Estimates, from a fitted model

Table. ML-estimated work function φ [eV].
TlCe0.78Sb0.22Te2: 4.20
Rb2SeBr6: 5.17
H8C2S2SeBr2O4: 5.07
La0.38Sr0.62B6: 2.56
Sr0.92Ba0.08Ge2: 3.60
MgSb2Pt3Se10: 5.38
BaO6: 4.87
Ba3Al4Sn3O12: 4.28
Mn8Nd: 3.54
InCaCl3: 4.39
EuGa6: 3.91
NaTb3Te3IBr3: 4.46
SbH4B(CSb)4: 4.67
Mn8Yb7: 2.86
Rh2.9In0.1Sn2S2: 4.75
BaNaLaTe3: 3.97
Zr0.6Pt0.4C0.91: 4.13
In4Sb2O11 (space group P-1): 5.25
CeGa0.93B5.27 (space group Pm-3m): 2.87
CoPb: 4.32
Bi2W: 4.31
La0.92Yb0.08B6 (space group Pm-3m): 2.73
P4B0.03Si2.97Pd: 5.38
HfB6: 5.06